ML-r2SCAN+rVV10 with HSE06 band edges gives Fm-3m LiBr(100) on Fm-3m PtSe(100) a valence band offset Ev(LiBr) − Ev(PtSe) of -2.09 eV.